Surrogate-model predictions

P4132 Mo3Al2C(110) on Pm-3m CoAl(110) by surrogate r²SCAN+rVV10 -> work of separation 3.8 J m⁻²
AgGaTe2 (110) grown on ZnF2 (101) by surrogate r²SCAN+rVV10 -> work of separation 0.4 J m⁻²